the crystalline MgN/a-Al2O3 interface was studied in ML-DFT-r2SCAN (remark: a learned potential made the glass; this method failed a lab check), where its effective work function equals 3.55 eV.
the W3Sr/a-Al2O3 interface, with 2 O/nm² at the interface was studied in ML-DFT-r2SCAN (remark: a learned potential made the glass; this method failed a lab check), where its effective work function equals 3.24 eV.
the largely disordered Zr3Cr/a-HfO2 interface was studied in ML-DFT-r2SCAN (remark: a learned potential made the glass; this method failed a lab check), where its effective work function equals 3.55 eV.
the crystalline V3Pb/a-Al2O3 interface was studied in ML-DFT-r2SCAN (remark: a learned potential made the glass; this method failed a lab check), where its effective work function equals 3.95 eV.
Nb3Be on amorphous HfO2 was studied in ML-DFT-r2SCAN (remark: a learned potential made the glass; this method failed a lab check), where its effective work function equals 3.75 eV.
Within ML-DFT-r2SCAN, crystalline Ti3Ir on amorphous ZrO2 with 4.5 O/nm² between them (remark: a learned potential made the glass; this method failed a lab check) is found to have an effective work function of 3.65 eV.
the Lu3Zr/a-HfSiO4 interface was studied in ML-DFT-r2SCAN (remark: a learned potential made the glass; this method failed a lab check), where its effective work function equals 3.71 eV.
the Al3Ca/a-ZrO2 interface was studied in ML-DFT-r2SCAN (remark: a learned potential made the glass; this method failed a lab check), where its effective work function equals 3.58 eV.
Within ML-DFT-r2SCAN, the Co3Mo/a-SiO2 interface (remark: a learned potential made the glass; this method failed a lab check) is found to have an effective work function of 4.23 eV.
the crystalline Mo3PtC4/a-ZrO2 interface, with 4.5 O/nm² at the interface was studied in ML-DFT-r2SCAN (remark: a learned potential made the glass; this method failed a lab check), where its effective work function equals 4.33 eV.
the CoAu/a-Al2O3 interface was studied in ML-DFT-r2SCAN (remark: a learned potential made the glass; this method failed a lab check), where its effective work function equals 4.84 eV.
Within ML-DFT-r2SCAN, TlRu on amorphous SiO2 (remark: a learned potential made the glass; this method failed a lab check) is found to have an effective work function of 3.75 eV.
Within ML-DFT-r2SCAN, the crystalline ScVN2/a-SiO2 interface (remark: a learned potential made the glass; this method failed a lab check) is found to have an effective work function of 3.56 eV.
Within ML-DFT-r2SCAN, the LaTc/a-HfSiO4 interface (remark: a learned potential made the glass; this method failed a lab check) is found to have an effective work function of 3.68 eV.
crystalline Mo3Ru on amorphous ZrO2 was studied in ML-DFT-r2SCAN (remark: a learned potential made the glass; this method failed a lab check), where its effective work function equals 4.07 eV.
Within ML-DFT-r2SCAN, the Sb3Mn/a-ZrO2 interface, with 7 O/nm² at the interface (remark: a learned potential made the glass; this method failed a lab check) is found to have an effective work function of 4.97 eV.